Rough figures, taken from calculations and perturbed at random

* monoclinic HfO2 [P21/c], Ca on Hf's site next to Sr on Hf's site: approximate HSE06 (remark: the host may rearrange around Ca_Hf–Sr_Hf(-1); the host may rearrange around Ca_Hf–Sr_Hf(-2)) (1-/2-) double acceptor level above the valence band 1.1 eV
* InGaZnO₄ [P2/m], Sn on the In site next to Li on the Zn site, compositionally ordered alloy: approximate HSE06 (1+/0) donor level above the valence band 0.22 eV
* beta-Ga₂O₃ [C2/m], C on the O site: approximate HSE06 (0/1-) acceptor level above the valence band 3.18 eV
* monoclinic ZrO2 [P21/c], La on Zr's site next to interstitial F: approximate HSE06 (remark: the host may rearrange around La_Zr–F_i(0)) (0/2-) transition level above the valence band 1.72 eV
* 4H-SiC [P6₃mc], missing Si atom next to antisite C on the Si sublattice: approximate HSE06 (remark: C_Si–v_Si can rearrange into a lower defect) (0/1-) acceptor level above the valence band 1.93 eV
* diamond-cubic Ge [Fd-3m], N on Ge's site next to a vacancy of Ge: approximate HSE06 (0/1-) acceptor level above the valence band 0.33 eV
* C [Fd3̄m], native C interstitial next to a substitutional Al impurity: approximate HSE06 (0/1-) acceptor level above the valence band 2.43 eV
* alpha-quartz SiO2 [P3221], C on Si's site next to interstitial Na: approximate HSE06 (remark: the host may rearrange around C_Si–Na_i(-1); C_Si–Na_i can rearrange into a lower defect) (0/1-) acceptor level above the valence band 6.04 eV
* ordered Hf₀.₅Zr₀.₅O₂ [Pc], N on the O site next to La on the Hf site, compositionally ordered alloy: approximate HSE06 (remark: La_Hf–N_O(+4) has rearranged away from the named sites; La_Hf–N_O(+4) may not be converged) (4+/2+) transition level above the valence band 0.81 eV
* zinc-blende GaAs [F-43m], Ga on As's site next to Ga on As's site: approximate HSE06 (1-/2-) double acceptor level above the valence band 1.02 eV
* α-Al₂O₃, Ti on the Al site next to Si on the Al site: approximate HSE06 (1+/0) donor level above the valence band 5.77 eV